Predictions of a model fitted to DFT for materials that may not exist (not first-principles results):

Ba12Au6Sn (Im-3); ML-r²SCAN; second-order elastic constant C12: 14 GPa
Zr3Rh (Cmcm); ML-r²SCAN; longitudinal wave velocity: 4.6 km/s